# Surrogate-model predictions for known or invented materials (not first-principles results)

ML-HSE06 run on Cd3BeTe4 in P-43m, N replacing Te (N_Te) (remark: further charges may be stable) finished: acceptor ionization energy (0/-1) = 0.11 eV
ML-r2SCAN with HSE06 band edges run on KCa2Si3O8(OH) in P-1, H vacancy (V_H) (remark: further charges may be stable) finished: acceptor ionization energy (0/-1) = 1.92 eV
ML-DD-RSH-CAM run on MoSeS in R3m, Nb replacing Mo (Nb_Mo) (remark: further charges may be stable) finished: acceptor ionization energy (0/-1) = 0.05 eV
ML-r2SCAN+rVV10 with HSE06 band edges run on MgCd3S4 in P-43m, W on S's site (remark: further charges may be stable) finished: acceptor ionization energy (0/-1) = 2.33 eV
ML-r2SCAN with HSE06 band edges run on KGeBS4 in Pccn, Mg replacing K (Mg_K) (remark: further charges may be stable) finished: acceptor ionization energy (0/-1) = 2.47 eV
ML-r2SCAN with HSE06 band edges run on Cu2S in P4_32_12, H interstitial defect (H_i) (remark: further charges may be stable) finished: acceptor ionization energy (0/-1) = 1.11 eV
ML-HSE06 run on SrCaP2 in P-62m, C replacing P (C_P) (remark: further charges may be stable) finished: acceptor ionization energy (0/-1) = 1.01 eV
ML-HSE06 run on Sr2ZnPdO5 in Cmc2_1, Sr-on-Zn antisite defect (Sr_Zn) (remark: further charges may be stable) finished: acceptor ionization energy (0/-1) = 1.86 eV
ML-r2SCAN with HSE06 band edges run on InAl3P4 in P-43m, Ni replacing In (Ni_In) (remark: further charges may be stable) finished: acceptor ionization energy (0/-1) = 1.01 eV
ML-HSE06 run on LiBeN in P2_1/c, Cu replacing Be (Cu_Be) (remark: further charges may be stable) finished: acceptor ionization energy (0/-1) = 1.94 eV
ML-r2SCAN with HSE06 band edges run on Sr2ZrO3F2 in P4/nmm, O-on-F antisite defect (O_F) (remark: further charges may be stable) finished: acceptor ionization energy (0/-1) = 0.95 eV
ML-r2SCAN+rVV10 with HSE06 band edges run on CaAg2SiSe4 in I222, Cu interstitial defect (Cu_i) (remark: further charges may be stable) finished: acceptor ionization energy (0/-1) = 0.51 eV
ML-r2SCAN with HSE06 band edges run on Cu2GaBS4 in I-4, Cd replacing Cu (Cd_Cu) (remark: further charges may be stable) finished: acceptor ionization energy (0/-1) = 2.47 eV
ML-HSE06 run on Y2Ge2O7 in Fd-3m, N replacing O (N_O) (remark: further charges may be stable) finished: acceptor ionization energy (0/-1) = 2.28 eV
ML-r2SCAN with HSE06 band edges run on Cs2Mg4SiF14 in P1, F vacancy (V_F) (remark: further charges may be stable) finished: acceptor ionization energy (0/-1) = 7.99 eV
ML-r2SCAN with HSE06 band edges run on Sr3Ge2P4 in P2_1/c, N replacing P (N_P) (remark: further charges may be stable) finished: acceptor ionization energy (0/-1) = 1.64 eV
ML-r2SCAN with HSE06 band edges run on Zn2OS in I-42d, Li replacing Zn (Li_Zn) (remark: further charges may be stable) finished: acceptor ionization energy (0/-1) = 0.55 eV
ML-r2SCAN with HSE06 band edges run on Tm6UO12 in R-3, Nb on U's site (remark: further charges may be stable; 4f levels left out) finished: acceptor ionization energy (0/-1) = 1.01 eV
ML-HSE06 run on FrBaAgTe2 in P-1, H interstitial defect (H_i) (remark: further charges may be stable) finished: acceptor ionization energy (0/-1) = 1.02 eV
ML-DD-RSH-CAM run on Rb2AgNbS4 in Fddd, N replacing S (N_S) (remark: further charges may be stable) finished: acceptor ionization energy (0/-1) = 1.70 eV
ML-r2SCAN with HSE06 band edges run on Ca2ZrO4 in Pbam, Nb replacing Zr (Nb_Zr) (remark: further charges may be stable) finished: acceptor ionization energy (0/-1) = 5.10 eV
ML-r2SCAN+rVV10 with HSE06 band edges run on BiAl2Se4 in P4/nnc, As replacing Se (As_Se) (remark: further charges may be stable) finished: acceptor ionization energy (0/-1) = 0.83 eV
ML-r2SCAN with HSE06 band edges run on SrCdHgS3 in C2/m, S-on-Cd antisite defect (S_Cd) (remark: further charges may be stable) finished: acceptor ionization energy (0/-1) = 1.29 eV
ML-r2SCAN with HSE06 band edges run on CsSnGeSiP3 in C2/m, Nb replacing Si (Nb_Si) (remark: further charges may be stable) finished: acceptor ionization energy (0/-1) = 1.43 eV